Surrogate-model predictions (not first-principles results)

CoCu11Ga4 (I4/mmm) by ML-r²SCAN => modulus of rigidity 47.3 GPa
SiTeOx glass (Si:Te = 83:17) by ML-r2SCAN+rVV10 (remark: a learned potential made the glass) => volumetric mass density 2.85 g cm⁻³
orthorhombic Sc2Te3(001)/tetragonal Cu2CdSiTe4(001) heterointerface, fit 2 by ML-r2SCAN+rVV10 with HSE06 band edges => valence band lineup (Sc2Te3 measured from Cu2CdSiTe4) 0.32 eV
Si0.88As0.06Ga0.06 glass by ML-r2SCAN+D3 (remark: a learned potential made the glass) => predicted gap without tail states 1.75 eV
InPt6Mo (P4/mmm, #123) by ML-r²SCAN => incompressibility 243 GPa
WN/a-ZrO2, with 7 O/nm² at the interface by ML-r²SCAN (remark: a learned potential made the glass) => ideal work of separation with unrelaxed surfaces 4.15 J m⁻²
Ge4OI6 (P63mc, #186) by ML-r2SCAN+rVV10 => formation energy per atom -0.41 eV atom⁻¹
W3O4Se2 (C2/c, #15) by ML-r2SCAN+rVV10 => formation energy per atom -1.56 eV atom⁻¹